Estimates, from a fitted model

compound | ML-estimated Vickers hardness [GPa]
Zr₀.₈₁W₀.₁₉C | 27
Fe₂.₇Rh₀.₃C (space group Pnma, #62) | 10
Bi₁.₃₇Sb₀.₁₁In₀.₄₄Pt | 3.1
Hf₂.₃Ni₂Sn₀.₇ | 11
Cr₂CoGe | 7.4
BaTlGeAuSe₄ | 1.4
CeGe₂Rh | 4.5
Be₂C₂Pt | 11
Fe₆GaGe | 4.2
ZnBr0.02Cl1.98 (space group R-3m) | 0.77
In2As2Te2S3 (space group P-3m1) | 1.0
Yb3Fe5O12 (space group Ia-3d) | 11
PdSb₀.₂₈₅Ga₀.₂₈₅Bi₁.₃₅ | 2.9
InCd₄S₈ | 2.3
Cs₀.₈K₀.₂ (space group Im-3m, #229) | 0.19
Zr₀.₅₁Ta₀.₄₉B₂ | 21